{"compound": "Sr4HfGa3Si6", "space_group": "#13", "system": "(10-1) surface plane", "method": "ML-r2SCAN", "surface energy γ [J m-2]": 0.7}